Surrogate-model predictions for possibly hypothetical materials.

Calculations on RbLiGa2Cl8 (space group R-3, rhombohedral) with ML-r²SCAN+rVV10 yield an electron effective mass m* of 0.57 m_e. Calculations on Os in W at 550 K with ML-DFT-r2SCAN yield a ΔG_seg at grain boundaries of -1.24 eV. Calculations on the SrMnSb2 (001) surface (space group I4/mmm, tetragonal) with ML-r²SCAN+rVV10 yield a surface energy σ of 1.03 J/m2. With ML-RPBE, we obtain for the Ti4OLa3 (100) surface (space group Pm-3m, cubic) an Ead of H using RPBE of -0.73 eV. Calculations on the Ir(111)–CaF2(111) interface with ML-r²SCAN+rVV10 with HSE06 band edges yield an electron Schottky barrier of 4.59 eV. With ML-r²SCAN+rVV10, we obtain for a two-layer AlS slab (remark: this method failed a lab check) a separation energy per unit area of 0.225 J/m2. Calculations on a Hg vacancy defect in Cu2HgSiTe2S2 (space group C2, monoclinic) (optimal growth conditions for forming the defect) with ML-r²SCAN with HSE06 band edges (remark: further charges may be stable) yield a formation energy with the Fermi level at midgap of 0.69 eV. With ML-r²SCAN+rVV10, we obtain for Sb(0001)/ML MoTe2 an energy per unit area to separate the interface into unrelaxed slabs of 0.27 J/m2. With ML-DFT-r2SCAN, we obtain for amorphous SiO2/HfO2 with a mixed-oxide dipole layer (75% Ag, 25% Ga) (remark: a learned potential made the glass; this method failed a lab check; the HfO2 is largely crystalline) a Vt shift of -0.795 V. Calculations on crystalline WN on amorphous ZrO2 with 4.5 O/nm² between them with ML-DFT-r2SCAN (remark: a learned potential made the glass) yield a work per unit area to separate the interface without relaxation of 4.22 J/m2. With ML-r²SCAN+U and HSE06, we obtain for CoAsO3 (space group Pnma, orthorhombic) an εs of 13.5. Calculations on Ac4Y2Bi6O3 (space group F-43m, cubic) with ML-r²SCAN+rVV10 yield a formation energy of -1.91 eV atom⁻¹. Calculations on SrPdF5 (space group C2/c, monoclinic) with ML-DFT-HSE06 yield an estimated band-gap energy of 2.59 eV. Calculations on K8Cd7Si8HgTe28 (space group P-31m) with ML-DFT-r2SCAN yield an electron effective mass m* of 0.51 m_e. Calculations on CoAl(110) on Ta2O5(111) (B-type pentoxide structure) with ML-r²SCAN+rVV10 (remark: this method failed a lab check) yield an interface separation energy of 1.20 J/m2. Calculations on cubic CdTe(110) on top of cubic HfPdSn(100) with ML-r²SCAN+rVV10 (remark: this method failed a lab check) yield a work of separation per unit area of 1.47 J/m2.